Estimates for ideal, clean interfaces

1. B2 SmRh (110)/t-ZrO₂ (101) junction: ML-r2SCAN+rVV10 (remark: this method failed a lab check: work of separation) ideal work of separation 1.63 J/m²
2. hexagonal Ti₂GaC (0001)/L-Mg₂NF (101) junction: ML-r2SCAN+rVV10 (remark: this method failed a lab check: work of separation) ideal work of separation 1.41 J/m²